Surrogate-model predictions (not simulated directly).

With ML-DFT-r2SCAN, we obtain for Ag₂RbO₄ (Fddd) an enthalpy of formation of -0.46 eV/atom.
With ML-r²SCAN+rVV10, we obtain for neutral V_Tb in ZrTb₂S₅ (Pnma) (under terbium-rich conditions) a defect formation energy of 8.24 eV.
Calculations on Cu(001) bonded to TaC(001) with ML-r²SCAN+rVV10 (remark: this method failed a lab check) yield a separation work of 2.50 J m-2.
With ML-r²SCAN+rVV10 with HSE06 band edges, we obtain for RuAl(110) bonded to CaSnO₃(001) an n-type barrier height of 0.55 eV.